Neural-network predictions for real and hypothetical materials (not first-principles results).

Within ML-RPBE, a (1 1 3) slab of Cu10Ge2Nb3Ta2Zn3 (Cmme) is found to have a ΔE_ads(OH) at the RPBE level of -1.25 eV. Within an ML model of the study of adsorption in HSE06 (starting from r²SCAN's structures), a (1 0 0) slab of SnTaTh (I4/mmm) is found to have a ΔE_H* (HSE06) of -1.22 eV. A (1 0 0) slab of LaPt2 (Fd-3m) was studied in an ML model of the study of adsorption in HSE06 (starting from r²SCAN's structures), where its HCOO adsorption energy (HSE06) equals -3.31 eV. A (0001) slab of AlCr6RhSn3 (P-3m1) was studied in an ML model of the study of adsorption in HSE06+D4 (starting from r²SCAN's structures), where its energy of adsorption of carbon from D4-corrected HSE06 equals 2.11 eV. Within ML-RPBE, the (10-13) surface of Ra3Ir2H12 (P-3m1) is found to have a ΔE_ads(OH) at the RPBE level of 0.39 eV. Within ML-RPBE, a (10-12) slab of AuDyIn (P6_3mc) is found to have a ΔE_ads(CH3) at the RPBE level of 0.52 eV. Within ML-RPBE, a (2 0 1) slab of CuFe3Sb8 (P2/m) is found to have a ΔE_ads(OH) at the RPBE level of 0.27 eV. The (107) surface of InTi2N2 (P4/nmm) was studied in ML-r²SCAN, where its F adsorption energy (r2SCAN) equals -2.12 eV. A (1 0 1) slab of Cr2Si (I4/mcm) was studied in an ML model of the study of adsorption in HSE06+D4 (starting from r²SCAN's structures), where its energy of adsorption of nitrogen from D4-corrected HSE06 equals -1.41 eV. A (0 0 1) slab of EuPPd2Si (I4mm) was studied in ML-RPBE, where its RPBE adsorption energy of N equals -0.39 eV. Within an ML model of the study of adsorption in HSE06 (starting from r²SCAN's structures), a (0001) slab of IrMg8Rh3Si4 (P6_3/mmc) is found to have a CO adsorption energy (HSE06) of -1.00 eV. Within an ML model of the study of adsorption in HSE06 (starting from r²SCAN+rVV10's structures), a (0 0 1) slab of Hg2Ir3Pd2 (I4mm) is found to have a ΔE_H* (HSE06) of 0.17 eV. A (1 3 1) slab of C3Ti5V (Cmmm) was studied in an ML model of the study of adsorption in HSE06 (starting from r²SCAN's structures), where its CO adsorption energy (HSE06) equals -3.62 eV. Within ML-RPBE, a (0 1 1) slab of In3Mo7Pd58Sc3 (Immm) is found to have a RPBE adsorption energy of S of -1.81 eV. A (0 1 0) slab of Cu5La2Pd5Zn14 (Pmm2) was studied in an ML model of the study of adsorption in HSE06 (starting from r²SCAN's structures), where its COOH adsorption energy (HSE06) equals -1.35 eV. Within ML-RPBE, a (0 1 0) slab of Hf4N3SbW2 (Cmce) is found to have a RPBE adsorption energy of O of -0.30 eV.